Approximate values: calculated results with some random noise added.

With exchange and correlation described by approximate r2SCAN+rVV10 with HSE06 band edges, the p-type barrier height for P6̄2m Pd₂Si (0001) deposited on R3̄m Sb₂Te₃ (0001) (remark: this method failed a lab check: a barrier's change between two metals on one substrate) is 0.9 eV.
At the approximate DFT-HSE06 level, the metastable (3+/2+) defect level below the bottom of the conduction band for a vacancy of O next to a vacancy of O in alpha-Al2O3 (R-3c) is 5.56 eV.
Note that the approximate DFT-r2SCAN association energy (Cd_Ga¹⁻ + Fᵢ⁰ → (Cd_Ga-Fᵢ)¹⁻, positive if bound) for the Fᵢ-Cd_Ga complex in wurtzite GaN (remark: Cd_Ga–F_i can rearrange into a lower defect; F_i can rearrange into a lower defect) is 0.51 eV.
The entry for Al- or Ga-site Be at the Al₀.₂₅Ga₀.₇₅N-on-GaN(0001) interface (areal density 2.85 × 10¹⁴ cm⁻²) records the approximate DFT-HSE06 segregation energy from bulk Al₀.₂₅Ga₀.₇₅N as about 0.0 eV.
Turning to In in place of Al or Ga at the interface of AlAs on GaAs(001) (1.56×10¹⁴ per cm²), the approximate DFT-r2SCAN segregation energy from bulk GaAs amounts to about 0.0 eV.
At the approximate DFT-HSE06 level, the three-dimensional migration energy for N migration by the interstitial mechanism in Cu2O (Pn-3m, cuprite, charge +1, unpaired electrons: 2) is about 0.9 eV.
For 1L-WSeS/1L-W₀.₂₅Mo₀.₇₅S₂ (remark: this method failed a lab check: barrier for holes), the VBO (bottom layer − the top layer) at the approximate r2SCAN+rVV10 with HSE06 band edges level of theory is 0.00 eV.
Property: association energy (C_Al¹⁻ + Hf_Al¹⁺ → (C_Al-Hf_Al)⁰, positive if bound); system: the Hf_Al-C_Al complex in alpha-Al₂O₃ (remark: C_Al–Hf_Al(0) has rearranged away from the named sites); approximate DFT-HSE06 value: about 1.7 eV.
Our approximate r2SCAN+rVV10 with HSE06 band edges estimate of the CBO (top layer − the bottom layer) for 1L-In2Se3-oct/1L-SiH (remark: unreliable, as it has next to no gap) is -2.43 eV.
Next is zinc incorporated on aluminum, gallium or indium sites at the interface between In₀.₅Al₀.₅P and the In₀.₅Ga₀.₅P(001) substrate (areal density 1.55 × 10¹⁴ cm⁻²), where approximate DFT-HSE06 puts the segregation energy from bulk In₀.₅Al₀.₅P at -0.14 eV.
